Neural-network predictions (not first-principles results):

Formula & Method & Valence offset (film less substrate) [eV] \\
\hline
Ba$_{3}$In$_{2}$O$_{6}$(001) with a Rb$_{2}$HgO$_{2}$(001) overlayer & ML-r2SCAN+rVV10 with HSE06 band edges & -0.35 \\